Output of a DFT surrogate for possibly hypothetical materials (not simulated directly):

Compound; Space group; Theory; Estimated band gap [eV]
SrScTi3SiN3; Cmcm; ML-HSE; 0.0
hafnium palladium oxide HfPd3O8; Ia-3, #206; ML-HSE; 2.1
cadmium aluminum oxide Cd3Al2O6; I4/mmm, #139; an ML model of an optimally tuned hybrid; 2.8
BaZr(AgO3)2; R-3c, #167; ML-G0W0 with spin-orbit coupling; 2.3
ordered MgS0.5Se0.5; R3m, #160; ML-HSE06+D3; 3.8
SrU6MnIn2SiO25; P-1, #2; ML-HSE; 2.6
magnesium cadmium fluoride Mg2CdF9; P1, #1; ML-HSE; 2.5
manganese gallium chromium sulfide Mn2GaCrS4; P-3m1, #164; ML-HSE; 1.5
Rb12BaPu3Si8Ge8; Pnma; ML-HSE; 0.5
gadolinium tantalum oxide Gd2TaO5; P-1, #2; ML-HSE; 1.6
copper iron aluminum oxide Cu2FeAlO4; P-1, #2; ML-HSE; 2.1
K(HCl)(H2PO4); Pna21; ML-HSE; 7.2
LiPuCu15In8Al7Te32; P-4, #81; ML-HSEsol; 1.1
strontium lutetium sulfide SrLu2S4; Cmcm, #63; ML-HSE; 2.2
lithium iron nickel fluoride LiFe2NiF8; C2/c, #15; ML-HSE; 1.0
barium niobium fluoride BaNbF7; Pa-3, #205; ML-HSE; 7.0
In6Mo4Se17; P312; ML-HSE; 1.1
Zn2GeS4; I-42m, #121; ML-DD-r2SCANH with spin-orbit coupling; 4.1
gadolinium gold oxide GdAuO3; I212121, #24; ML-HSE; 3.2
calcium aluminum phosphide Ca2AlP; P21/m, #11; ML-HSE; 0.0
CaCuMgVSe4; Cmc21, #36; ML-HSE; 0.9
magnesium nickel oxide Mg4NiO5; I4/m, #87; ML-G0W0 with spin-orbit coupling; 5.7
SrLuSi4N7; Cmcm, #63; ML-HSE; 4.4
BYNO (Ba2YNbO6); C2/m, #12; ML-HSE; 4.6
SnNbO3F; P21/c; ML-HSE; 3.1
Ag4Sn6BiH3Se14; C2/c, #15; ML-HSE; 0.9
Sb3AsAu8Se12; Pbcm; ML-HSE; 1.2
francium magnesium antimonide FrMgSb; Pnma, #62; ML-HSE; 1.4
aluminum chromium gallium oxide Al2CrGa9O12; Fdd2, #43; ML-HSE; 1.6
rubidium manganese aluminum hydride RbMnAlH6; Imma, #74; ML-HSE; 2.3
In2AlN3; Cmc21; ML-DD-RSH-CAM with spin-orbit coupling; 2.4
Ba3Sc2As4; Cm; ML-HSE; 1.6